Estimates from a network trained on simulations for known or invented materials (not first-principles results).

| Crystal | Method | Unrelaxed work of separation W_sep [J m⁻²] |
|---|---|---|
| TiS2 contact to single-layer MoSSe (S side down) | ML-r²SCAN+rVV10 | 0.29 |
| In(001) contact to single-layer InSe | ML-r²SCAN+rVV10 | 0.32 |
| monolayer SnS on Al(100) | ML-r²SCAN+rVV10 | 0.50 |
| monolayer PdS2 on Ni(111) | ML-r²SCAN+rVV10 | 2.01 |